# Values estimated by a neural network for materials that may not exist

When the Ti3AlN (111)/trigonal Si3N4 (10-10) interface is calculated with ML-r²SCAN+rVV10 (remark: this method failed a lab check), the work of separation is 4.00 J/m².
We ran ML-r²SCAN+rVV10 on the Mg2PN3 (100)/TiC (100) interface (remark: this method failed a lab check) and found that its work of separation is 1.46 J/m².
When the LaB6 (111)/rhombohedral Al2O3 (01-12) interface is calculated with ML-r²SCAN+rVV10 (remark: this method failed a lab check), the work of separation is 1.09 J/m².
When the Li3P (0001)/BeO (10-10) interface is calculated with ML-r²SCAN+rVV10 (remark: this method failed a lab check), the work of separation is 0.72 J/m².
When the Na2HgO2 (110)/CoGe (001) interface is calculated with ML-r²SCAN+rVV10 (remark: this method failed a lab check), the work of separation is 1.73 J/m².
We ran ML-r²SCAN+rVV10 on the CaAg (010)/BaTe2 (112) interface (remark: this method failed a lab check) and found that its work of separation is 1.23 J/m².
We ran ML-r²SCAN+rVV10 on the Ba3V2O8 (01-12)/La2Sn2O7 (100) interface (remark: this method failed a lab check) and found that its work of separation is 1.47 J/m².
We ran ML-r²SCAN+rVV10 on R-3m PdCoO2(0001) on P63/mmc Ta2AlC(0001) (remark: this method failed a lab check) and found that its work of separation is 6.46 J/m².
We ran ML-r²SCAN+rVV10 on the cubic ZnS (110)/Pr3TaO7 (001) [Cmcm] interface, lattice match 2 (remark: this method failed a lab check) and found that its work of separation is 1.16 J/m².
We ran ML-r²SCAN+rVV10 on the CuMnAs (110)/YInO3 (10-10) interface (remark: this method failed a lab check) and found that its work of separation is 1.47 J/m².
We ran ML-r²SCAN+rVV10 on P4mm PbTiO3(100) on P63/mmc Li3P(0001) (remark: this method failed a lab check) and found that its work of separation is 1.57 J/m².
We ran ML-r²SCAN+rVV10 on the LaScO3 (100)/Bi2In4S9 (001) interface (remark: this method failed a lab check) and found that its work of separation is 1.07 J/m².
We ran ML-r²SCAN+rVV10 on Pm-3m CsCl(100) on C2/m Rh2O3(100) (remark: this method failed a lab check) and found that its work of separation is 0.59 J/m².
We ran ML-r²SCAN+rVV10 on the Ni2Si (100)/CuAl2 (101) interface (remark: this method failed a lab check) and found that its work of separation is 3.64 J/m².
We ran ML-r²SCAN+rVV10 on the tetragonal BaTiO3 (100)/TiC (100) interface (remark: this method failed a lab check) and found that its work of separation is 1.95 J/m².
When the Ru (0001)/Zr2InN (0001) interface is calculated with ML-r²SCAN+rVV10 (remark: this method failed a lab check), the work of separation is 5.39 J/m².